Estimates from a network trained on simulations for real and hypothetical materials.

When amorphous GaSiTeS (atomic ratio Ga:Si:Te:S = 12:6:66:16) is calculated with ML-HSE06 (remark: a learned potential made the glass), the predicted gap without tail states is 1.39 eV. We ran ML-HSE06 on amorphous Al–Y–Sc–Si–O (25.3 at.% Al, 7.1 at.% Y, 4.7 at.% Sc, 2.4 at.% Si and 60.5 at.% O) (remark: a learned potential made the glass) and found that its predicted E_gap (incl. tail states) is 5.38 eV.